1. β-Bi0.75Ga1.25O3/β-In0.25Ga1.75O3 interface on a (001) β-AlIn0.25Ga0.75O3 substrate: an ML model of a dielectric-dependent hybrid + spin-orbit coupling (remark: this method failed a lab check) valence band offset Ev(β-Bi0.75Ga1.25O3) − Ev(β-In0.25Ga1.75O3) 0.92 eV
2. β-AlIn0.5Ga0.5O3/β-AlGaO3 interface on a (010) β-In0.5Ga1.5O3 substrate: an ML model of a dielectric-dependent hybrid + spin-orbit coupling (remark: this method failed a lab check) valence band offset Ev(β-AlIn0.5Ga0.5O3) − Ev(β-AlGaO3) -0.09 eV
3. LaScO3/Sr0.5Ca0.5TiO3 interface on a (001) KTaO3 substrate: an ML model of a dielectric-dependent hybrid + spin-orbit coupling (remark: this method failed a lab check) valence band offset Ev(LaScO3) − Ev(Sr0.5Ca0.5TiO3) -0.21 eV
4. PbSnO3/LaInO3 interface on a (001) SrHf0.25Ti0.75O3 substrate: an ML model of a dielectric-dependent hybrid + spin-orbit coupling (remark: this method failed a lab check) valence band offset Ev(PbSnO3) − Ev(LaInO3) 0.37 eV
5. β-In0.5Ga1.5O3/β-Al0.5In0.25Ga1.25O3 interface on a (010) β-In0.25Ga1.75O3 substrate: an ML model of a dielectric-dependent hybrid + spin-orbit coupling (remark: this method failed a lab check) valence band offset Ev(β-In0.5Ga1.5O3) − Ev(β-Al0.5In0.25Ga1.25O3) -0.07 eV
6. BaZr0.25Ge0.75O3/PbSn0.5Ti0.5O3 interface on a (001) KTaO3 substrate: an ML model of a dielectric-dependent hybrid + spin-orbit coupling (remark: this method failed a lab check) valence band offset Ev(BaZr0.25Ge0.75O3) − Ev(PbSn0.5Ti0.5O3) -0.92 eV
7. BaSnO3/BiLuO3 interface on a (001) BaSnO3 substrate: an ML model of a dielectric-dependent hybrid + spin-orbit coupling (remark: this method failed a lab check) valence band offset Ev(BaSnO3) − Ev(BiLuO3) -1.44 eV
8. SrSn0.75Ge0.25O3/AgSbO3 interface on a (001) CaHfO3 substrate: an ML model of a dielectric-dependent hybrid + spin-orbit coupling (remark: this method failed a lab check) valence band offset Ev(SrSn0.75Ge0.25O3) − Ev(AgSbO3) -1.12 eV
9. β-Al0.75In0.25GaO3/β-Al1.5Ga0.5O3 interface on a (010) β-Ga2O3 substrate: an ML model of a dielectric-dependent hybrid + spin-orbit coupling (remark: this method failed a lab check) valence band offset Ev(β-Al0.75In0.25GaO3) − Ev(β-Al1.5Ga0.5O3) 0.15 eV
10. β-Al0.5In0.5GaO3/β-Al1.25In0.5Ga0.25O3 on β-Ga2O3(010): an ML model of a dielectric-dependent hybrid + spin-orbit coupling (remark: this method failed a lab check) valence band offset Ev(β-Al0.5In0.5GaO3) − Ev(β-Al1.25In0.5Ga0.25O3) 0.35 eV
11. β-Al0.75In0.5Ga0.75O3/β-Al1.25In0.25Ga0.5O3 on β-Ga2O3(010): an ML model of a dielectric-dependent hybrid + spin-orbit coupling (remark: this method failed a lab check) valence band offset Ev(β-Al0.75In0.5Ga0.75O3) − Ev(β-Al1.25In0.25Ga0.5O3) 0.18 eV
12. β-Al0.25In0.25Ga1.5O3/β-AlGaO3 interface on a (−201) β-Al0.25Ga1.75O3 substrate: an ML model of a dielectric-dependent hybrid + spin-orbit coupling (remark: this method failed a lab check) valence band offset Ev(β-Al0.25In0.25Ga1.5O3) − Ev(β-AlGaO3) 0.32 eV
13. BaTi0.5Ge0.5O3/SrHfO3 interface on a (001) SrHfO3 substrate: an ML model of a dielectric-dependent hybrid + spin-orbit coupling (remark: this method failed a lab check) valence band offset Ev(BaTi0.5Ge0.5O3) − Ev(SrHfO3) 0.72 eV
14. β-In0.25Ga1.75O3/β-Al0.25In0.5Ga1.25O3 interface on a (001) β-Ga2O3 substrate: an ML model of a dielectric-dependent hybrid + spin-orbit coupling (remark: this method failed a lab check) valence band offset Ev(β-In0.25Ga1.75O3) − Ev(β-Al0.25In0.5Ga1.25O3) -0.18 eV
15. La0.5Bi0.5InO3/PbHf0.25Ti0.75O3 on KNbO3(001): an ML model of a dielectric-dependent hybrid + spin-orbit coupling (remark: this method failed a lab check) valence band offset Ev(La0.5Bi0.5InO3) − Ev(PbHf0.25Ti0.75O3) -0.17 eV
16. β-In0.25Ga1.75O3/β-Al1.5Ga0.5O3 interface on a (010) β-Al0.75In0.5Ga0.75O3 substrate: an ML model of a dielectric-dependent hybrid + spin-orbit coupling (remark: this method failed a lab check) valence band offset Ev(β-In0.25Ga1.75O3) − Ev(β-Al1.5Ga0.5O3) 0.10 eV
17. Ba0.5Pb0.5Zr0.5Ge0.5O3/Sr0.5Ca0.5ZrO3 interface on a (001) LaAlO3 substrate: an ML model of a dielectric-dependent hybrid + spin-orbit coupling (remark: this method failed a lab check) valence band offset Ev(Ba0.5Pb0.5Zr0.5Ge0.5O3) − Ev(Sr0.5Ca0.5ZrO3) 0.97 eV
18. β-Al0.75In0.5Ga0.75O3/β-Al0.25In0.25Ga1.5O3 interface on a (010) β-Al0.5Ga1.5O3 substrate: an ML model of a dielectric-dependent hybrid + spin-orbit coupling (remark: this method failed a lab check) valence band offset Ev(β-Al0.75In0.5Ga0.75O3) − Ev(β-Al0.25In0.25Ga1.5O3) 0.06 eV
19. KNbO3/Ba0.5Sr0.5HfO3 interface on a (001) PbHf0.5Ti0.5O3 substrate: an ML model of a dielectric-dependent hybrid + spin-orbit coupling (remark: this method failed a lab check) valence band offset Ev(KNbO3) − Ev(Ba0.5Sr0.5HfO3) 0.49 eV
20. β-In0.25Ga1.75O3/β-Al1.5In0.5O3 interface on a (−201) β-Al0.75In0.5Ga0.75O3 substrate: an ML model of a dielectric-dependent hybrid + spin-orbit coupling (remark: this method failed a lab check) valence band offset Ev(β-In0.25Ga1.75O3) − Ev(β-Al1.5In0.5O3) 0.24 eV
21. Sr0.5Pb0.5Hf0.5Ti0.5O3/Ca0.5Pb0.5HfO3 interface on a (001) SrSnO3 substrate: an ML model of a dielectric-dependent hybrid + spin-orbit coupling (remark: this method failed a lab check) valence band offset Ev(Sr0.5Pb0.5Hf0.5Ti0.5O3) − Ev(Ca0.5Pb0.5HfO3) -0.17 eV
22. β-Al0.25Ga1.75O3/β-Al0.5In0.5GaO3 interface on a (010) β-AlGaO3 substrate: an ML model of a dielectric-dependent hybrid + spin-orbit coupling (remark: this method failed a lab check) valence band offset Ev(β-Al0.25Ga1.75O3) − Ev(β-Al0.5In0.5GaO3) -0.25 eV
23. K0.5Na0.5TaO3/CaHfO3 interface on a (001) NdScO3 substrate: an ML model of a dielectric-dependent hybrid + spin-orbit coupling (remark: this method failed a lab check) valence band offset Ev(K0.5Na0.5TaO3) − Ev(CaHfO3) 0.32 eV
24. NaNbO3/KTa0.25Nb0.75O3 on NdScO3(001): an ML model of a dielectric-dependent hybrid + spin-orbit coupling (remark: this method failed a lab check) valence band offset Ev(NaNbO3) − Ev(KTa0.25Nb0.75O3) 0.06 eV
25. β-Al0.5In0.5GaO3/β-AlGaO3 interface on a (−201) β-Al0.75Ga1.25O3 substrate: an ML model of a dielectric-dependent hybrid + spin-orbit coupling (remark: this method failed a lab check) valence band offset Ev(β-Al0.5In0.5GaO3) − Ev(β-AlGaO3) 0.68 eV
26. β-Ga2O3/β-In0.5Ga1.5O3 on β-Al0.75In0.5Lu0.75O3(001): an ML model of a dielectric-dependent hybrid + spin-orbit coupling (remark: this method failed a lab check) valence band offset Ev(β-Ga2O3) − Ev(β-In0.5Ga1.5O3) -0.03 eV
27. β-Al1.25In0.5Ga0.25O3/β-Al0.25In0.25Ga1.5O3 on β-Ga2O3(−201): an ML model of a dielectric-dependent hybrid + spin-orbit coupling (remark: this method failed a lab check) valence band offset Ev(β-Al1.25In0.5Ga0.25O3) − Ev(β-Al0.25In0.25Ga1.5O3) -0.03 eV
28. β-Al0.75In0.25GaO3/β-Al1.25In0.5Ga0.25O3 interface on a (−201) β-Al0.5Ga1.5O3 substrate: an ML model of a dielectric-dependent hybrid + spin-orbit coupling (remark: this method failed a lab check) valence band offset Ev(β-Al0.75In0.25GaO3) − Ev(β-Al1.25In0.5Ga0.25O3) -0.07 eV
29. SrSn0.75Ti0.25O3/NaSbO3 interface on a (001) SrHfO3 substrate: an ML model of a dielectric-dependent hybrid + spin-orbit coupling (remark: this method failed a lab check) valence band offset Ev(SrSn0.75Ti0.25O3) − Ev(NaSbO3) 0.06 eV
30. LaScO3/NaTa0.25Nb0.75O3 interface on a (001) La0.5Y0.5Ga0.25Sc0.75O3 substrate: an ML model of a dielectric-dependent hybrid + spin-orbit coupling (remark: this method failed a lab check) valence band offset Ev(LaScO3) − Ev(NaTa0.25Nb0.75O3) -0.04 eV
31. Sr0.5Ca0.5TiO3/NaSbO3 on NdGaO3(001): an ML model of a dielectric-dependent hybrid + spin-orbit coupling (remark: this method failed a lab check) valence band offset Ev(Sr0.5Ca0.5TiO3) − Ev(NaSbO3) 1.11 eV
32. SrSnO3/BiGa0.5In0.5O3 interface on a (001) LaInO3 substrate: an ML model of a dielectric-dependent hybrid + spin-orbit coupling (remark: this method failed a lab check) valence band offset Ev(SrSnO3) − Ev(BiGa0.5In0.5O3) -1.27 eV